Properties predicted by machine learning for materials that may not exist:

We ran ML-r²SCAN with HSE06 band edges on a ZrGe/BP (001) Schottky contact (remark: this method failed a lab check) and found that its n-SBH is 0.92 eV.